Mn2IrNbO6 (R3) was studied in ML-HSE, where its high-frequency dielectric constant ε_∞ equals 6.34.
Within ML-r²SCAN, the (111) surface of ScMgRu4Ga2 (P4/mmm) is found to have a r²SCAN adsorption energy of H2O of -0.83 eV.
amorphous B58La29Si7Ti6 oxide was studied in ML-r2SCAN+rVV10 (remark: a learned potential made the glass), where its ρ equals 3.93 g/cm3.
A neutral vacant O site (Vac_O) in Pb3MnCa4O12 (#7) (O-rich) was studied in ML-r²SCAN, where its ΔE_f equals 1.74 eV.